Estimates, from a fitted model

Columns: ML-estimated formation enthalpy [eV/at.]; ML-estimated volume per atom V₀ [Å³]; ML-estimated melting point [K]; ML-estimated linear expansion coefficient [10⁻⁶ K⁻¹]
Cr2 O12 W3 is -2.22, 14.6, 1800, 1.8
Pb1 Sc4 is -0.42, 24, 1800, 12.1
I6 Mn1 Tl2 is -0.60, 38, 670, 30.8
LuPb is -0.55, 27, 1600, 15.1
Co4 Gd1 Mg1 is -0.18, 14.9, 1500, 13.0
Ca3Na2Ge6SO19 is -2.30, 13.1, 1400, 10.7
Bi1 Li3 S3 is -1.06, 19.7, 1000, 20.6
B3 Ga1 O6 is -2.58, 9.0, 1100, 10.5